These calculated values have been blurred a little, so none is exact

| crystal | space group | system | functional | remark | result |
|---|---|---|---|---|---|
| 4H-carborundum | - | vacancy-F pair (V_Si–F_C) | approximate hybrid DFT (HSE06) | v_Si can rearrange into a lower defect | pairing energy for (F_C-V_Si)²⁻ from F_C¹⁺ + V_Si³⁻ (energy cost of separating the pair) 4.49 eV |
| diamond cubic elemental silicon | Fd-3m | H-Au pair (H_i–Au_Si) | approximate hybrid DFT (HSE06) | - | pairing energy for neutral pair from neutral constituents (energy cost of separating the pair) 1.36 eV |
| monoclinic hafnium(IV) oxide | P21/c | N-N pair (N_i–N_i) | approximate hybrid DFT (HSE06) | N_i can rearrange into a lower defect | pairing energy for (N_i-N_i)⁴⁺ from N_i²⁺ + N_i²⁺ (energy cost of separating the pair) 0.37 eV |
| α-quartz silicon(IV) oxide | - | vacancy-As pair (V_Si–As_Si) | approximate hybrid DFT (HSE06) | As_Si–v_Si(-3) may not be converged; the host may rearrange around v_Si(-2) | pairing energy for (As_Si-V_Si)³⁻ from As_Si¹⁻ + V_Si²⁻ (energy cost of separating the pair) 2.09 eV |
| alpha-aluminum(III) oxide | - | Hf-C pair (Hf_Al–C_O) | approximate hybrid DFT (HSE06) | - | pairing energy for (C_O-Hf_Al)¹⁻ from C_O²⁻ + Hf_Al¹⁺ (energy cost of separating the pair) 1.69 eV |